* Ca2Hf2Tl2Zn2S4O21 (P-3): ML-r2SCANh (remark: without LO-TO splitting) highest-frequency Γ mode without LO–TO splitting 1181 1/cm
* calcium bismuth selenide (CaBi4Se7) (Cm): ML-r2SCAN+rVV10 (remark: without LO-TO splitting) highest-frequency Γ mode without LO–TO splitting 216 1/cm